Approximate values from a learned model for materials that may not exist (not first-principles results)

Crystal	Symmetry	System	Functional	Remark	Result
Ti2Si	I4/mmm	-	ML-r²SCAN	-	estimated band gap 0.0 eV
melt-quenched amorphous Al0.48Hf0.35Si0.17O1.76	-	-	ML-r2SCAN+rVV10	a learned potential made the glass	density 5.5 g/cm³
Na3TaTe2S2	Pmn2_1	carriers: holes	ML-HSE06 with spin-orbit coupling where it matters, averaged at 300 K, over all directions	-	mean hole mass in HSE06 1.1 mₑ
melt-quenched amorphous Ge0.26Si0.19Sb0.08Se0.14S0.33	-	-	ML-r2SCAN+D3	a learned potential made the glass	formation energy -0.3 eV/atom
AcFe2Ge2	I4/mmm	-	ML-r²SCAN	-	estimated band gap 0.0 eV
V2Co2GeSbTe3As2	I-42d	-	ML-r²SCAN	without LO-TO splitting	top optical phonon 304 cm-1
europium(II) tetraborate	Pmn2_1	-	ML-r2SCAN and r2SCAN+rVV10	-	static permittivity 9
niobium monoboride	I4_1/amd	neutral missing Nb atom, Nb-rich	ML-r²SCAN	-	defect formation energy 4.8 eV